Calculated results with some random noise added

* polar orthorhombic HfO2, nearest-neighbor pair of nitrogen at an oxygen site and substitutional fluorine on the oxygen sublattice: approximate HSE06 defect-pair binding energy for F_O(+1) + N_O(+1) → F_O–N_O(+2) 0.29 eV